a-W$_{22.9}$Sr$_{14.6}$O$_{21.3}$N$_{41.3}$ / ML-r²SCAN+rVV10 (remark: a learned potential made the glass) / ρ 6.96 g/cm^3
a-Al$_{13.5}$Sc$_{11}$Nb$_{11}$O$_{64.4}$ / ML-r²SCAN+rVV10 (remark: a learned potential made the glass) / ρ 4.02 g/cm^3
a-SbSeS (atomic ratio Sb:Se:S = 26:49:25) / ML-r²SCAN+rVV10 (remark: a learned potential made the glass) / ρ 4.47 g/cm^3
a-In$_{25.5}$Mg$_{8.5}$Sn$_{6.5}$O$_{59.6}$ / ML-r²SCAN+rVV10 (remark: a learned potential made the glass) / ρ 6.27 g/cm^3
a-Zr$_{14.3}$Ge$_{11.5}$Al$_{9.1}$O$_{65.2}$ / ML-r²SCAN+rVV10 (remark: a learned potential made the glass) / ρ 4.57 g/cm^3
amorphous S54Sb41Zn5 oxide / ML-r²SCAN+rVV10 (remark: a learned potential made the glass) / ρ 4.17 g/cm^3
a-Hf$_{27.9}$Sr$_{3.4}$Ti$_{3.1}$O$_{65.5}$ / ML-r²SCAN+rVV10 (remark: a learned potential made the glass) / ρ 8.48 g/cm^3
a-Ti$_{19.1}$W$_{6.4}$Nb$_{4.9}$O$_{69.6}$ / ML-r²SCAN+rVV10 (remark: a learned potential made the glass) / ρ 4.63 g/cm^3
amorphous Si81Ga12Nb7 oxide / ML-r²SCAN+rVV10 (remark: a learned potential made the glass) / ρ 2.56 g/cm^3
ZrB amorphous alloy (atomic ratio Zr:B = 68:32) / ML-r2SCAN (remark: a learned potential made the glass) / ρ 6.16 g/cm^3
a-GeAsSe (atomic ratio Ge:As:Se = 38:21:41) / ML-r²SCAN+rVV10 (remark: a learned potential made the glass) / ρ 4.70 g/cm^3
a-Ti$_{20.3}$Zr$_{9.7}$Hf$_{3.3}$O$_{66.7}$ / ML-r²SCAN+rVV10 (remark: a learned potential made the glass) / ρ 5.03 g/cm^3
a-Hf$_{17.8}$La$_{16.3}$Sr$_{3}$O$_{63}$ / ML-r²SCAN+rVV10 (remark: a learned potential made the glass) / ρ 7.49 g/cm^3
WHfB amorphous alloy (atomic ratio W:Hf:B = 83:8:9) / ML-r2SCAN (remark: a learned potential made the glass) / ρ 16.65 g/cm^3
a-Bi$_{28.4}$B$_{11.6}$O$_{60}$ / ML-r²SCAN+rVV10 (remark: a learned potential made the glass) / ρ 7.50 g/cm^3
a-La$_{27.8}$P$_{6}$Al$_{3.8}$O$_{62.4}$ / ML-r²SCAN+rVV10 (remark: a learned potential made the glass) / ρ 5.59 g/cm^3